Rough figures, taken from calculations and perturbed at random

{"compound": "ordered Hf₀.₅Zr₀.₅O₂", "space_group": "Pc", "system": "fluorine-hydrogen pair (F_O–Hᵢ), ordered alloy phase", "method": "approximate HSE06", "transition level above valence band (0/-2) [eV]": 5.64}